Formula & Symmetry & System & Theory & Remark & Result \\
\hline
2L-Pd$_2$LiSe$_3$ & - & - & ML-r²SCAN+rVV10 & this method failed a lab check & work of separation 0.441 J/m² \\
triclinic C$_{26}$H$_{36}$Zn$_2$N$_2$Se$_6$ & P$\bar{1}$, triclinic & - & ML-HSE & - & predicted band gap 2.87 eV \\
monoclinic Pt$_5$Se$_4$ (001)/cubic ZnS (110) & - & - & ML-r²SCAN+rVV10 with HSE06 band edges & this method failed a lab check & electron barrier 1.90 eV \\
Ba2Cu2Sn3S6 & C2 & at 300 K & ML-r²SCAN & - & isotopically pure lattice thermal conductivity 0.64 W/(m K) \\
La2InGa3 & Fmmm & - & ML-HSE & - & predicted band gap 0.00 eV \\
tetragonal SnTe$_2$ & I4/m, tetragonal & - & ML-r²SCAN & - & mean electron effective mass 0.47 electron masses \\
TiS$_2$–ML PtS$_2$ interface & - & - & ML-r²SCAN+rVV10 with HSE06 band edges & this method failed a lab check & electron barrier 1.56 eV \\
orthorhombic CsGdMo$_2$O$_8$ (1 2 0) & Pccm, orthorhombic & - & ML-r²SCAN+U & - & surface energy 0.36 J/m² \\
cubic Sr$_6$HfO$_8$ & Fm$\bar{3}$m, cubic & O-site N (N$_{\mathrm{O}}$) & ML-r²SCAN with HSE06 band edges & further charges may be stable & transition level above valence band (+1/0) 1.48 eV \\
hexagonal BaCoSbH$_2$ & P6$_3$/mmc, hexagonal & - & ML-r²SCAN+rVV10 & - & bulk modulus 57 GPa \\
orthorhombic RaCaMn$_2$Sb$_2$H$_2$ (0 1 2) & Pmma, orthorhombic & - & ML-r²SCAN & - & surface energy 0.62 J/m² \\
tetragonal Be$_3$Nb$_{10}$Ni$_2$B$_9$C & I4/mmm, tetragonal & - & ML-r²SCAN & - & resistivity at 300 K 36.1 μΩ cm \\